Machine-learning estimates for real and hypothetical materials:

compound, symmetry, functional, reflectance (λ = 450 nm) [%]
Ba4PdAg2, C2/m, ML-r²SCAN, 40
Ta4AuAlC2, P-6m2, ML-r²SCAN, 46